CrB2 [P6/mmm] by ML-r2SCAN meta-GGA => average linear thermal expansivity at T = 300 K 7 ppm/K
Sc4Cu3Au [Pmmm] by ML-r2SCAN meta-GGA => average linear thermal expansivity at T = 300 K 13 ppm/K
Mg5PdIn2 [I4/mmm] by ML-r²SCAN, quasi-harmonic to first order => mean linear thermal expansion coefficient at 300 K from r2SCAN 21 ppm/K
TiO(SO4) [Pnma] by ML-r2SCAN meta-GGA => average linear thermal expansivity at T = 300 K 7 ppm/K
Ba2TeSe [Cm] by ML-r²SCAN+rVV10 => average linear thermal expansivity at T = 300 K 13 ppm/K
LuScS3 [R-3] by ML-r²SCAN, quasi-harmonic to first order => mean linear thermal expansion coefficient at 300 K from r2SCAN 8 ppm/K
Cu2CdHfS4 [P-42m] by ML-r²SCAN+rVV10 => average linear thermal expansivity at T = 300 K 7 ppm/K
Y3ScAl7Ga21N32 [Cm] by ML-r2SCAN meta-GGA => average linear thermal expansivity at T = 300 K 4 ppm/K
TbNb4O6 [P4/mmm] by ML-r2SCAN meta-GGA => average linear thermal expansivity at T = 300 K 6 ppm/K
Mg3CdGa4O10 [C2] by ML-r2SCAN meta-GGA => average linear thermal expansivity at T = 300 K 6 ppm/K
SnGeSb3As3O16 [Immm] by ML-r²SCAN, quasi-harmonic to first order => mean linear thermal expansion coefficient at 300 K from r2SCAN 6 ppm/K
V3Ga2N [P4132] by ML-r²SCAN, quasi-harmonic to first order => mean linear thermal expansion coefficient at 300 K from r2SCAN 9 ppm/K
Cr4MnAl [P4/mmm] by ML-r²SCAN, quasi-harmonic to first order => mean linear thermal expansion coefficient at 300 K from r2SCAN 13 ppm/K
FrPdIO6 [P312] by ML-r²SCAN, quasi-harmonic to first order => mean linear thermal expansion coefficient at 300 K from r2SCAN 9 ppm/K
orthorhombic Ti3Sn by ML-r2SCAN meta-GGA => average linear thermal expansivity at T = 300 K 10 ppm/K
LaSi2P [P3m1] by ML-r²SCAN, quasi-harmonic to first order => mean linear thermal expansion coefficient at 300 K from r2SCAN 8 ppm/K
MnPt [Cmcm] by ML-r2SCAN meta-GGA => average linear thermal expansivity at T = 300 K 11 ppm/K
Al2GaCuAgTe2As2 [R-3m] by ML-r²SCAN+rVV10 => average linear thermal expansivity at T = 300 K 9 ppm/K
HgAsP [Cm] by ML-r2SCAN meta-GGA => average linear thermal expansivity at T = 300 K 16 ppm/K
GaMg [P4/mmm] by ML-r2SCAN meta-GGA => average linear thermal expansivity at T = 300 K 25 ppm/K
Sc2CoS2O2 [Fd-3m] by ML-r2SCAN meta-GGA => average linear thermal expansivity at T = 300 K 9 ppm/K
CrFeSi2 [P21] by ML-r²SCAN, quasi-harmonic to first order => mean linear thermal expansion coefficient at 300 K from r2SCAN 10 ppm/K
TaCrNi6 [Pmm2] by ML-r²SCAN, quasi-harmonic to first order => mean linear thermal expansion coefficient at 300 K from r2SCAN 10 ppm/K
SO3 [R-3c] by ML-r2SCAN meta-GGA => average linear thermal expansivity at T = 300 K 13 ppm/K
Ho4Ti12In3Sn [P4/mmm] by ML-r²SCAN, quasi-harmonic to first order => mean linear thermal expansion coefficient at 300 K from r2SCAN 10 ppm/K
Ce4O4S3 [Pbam] by ML-r²SCAN, quasi-harmonic to first order => mean linear thermal expansion coefficient at 300 K from r2SCAN 12 ppm/K
Na2N [Fmmm] by ML-r2SCAN meta-GGA => average linear thermal expansivity at T = 300 K 34 ppm/K
TiC [Fm-3m] by ML-r²SCAN, quasi-harmonic to first order => mean linear thermal expansion coefficient at 300 K from r2SCAN 6 ppm/K
Cr4SiB3RuPt3 [P-6m2] by ML-r²SCAN, quasi-harmonic to first order => mean linear thermal expansion coefficient at 300 K from r2SCAN 9 ppm/K
CaCeO3 [Pnma] by ML-r²SCAN, quasi-harmonic to first order => mean linear thermal expansion coefficient at 300 K from r2SCAN 10 ppm/K
Rb2KFeF6 [Fm-3m] by ML-r²SCAN, quasi-harmonic to first order => mean linear thermal expansion coefficient at 300 K from r2SCAN 28 ppm/K
RuRh3Ge16Al4 [P3m1] by ML-r²SCAN, quasi-harmonic to first order => mean linear thermal expansion coefficient at 300 K from r2SCAN 8 ppm/K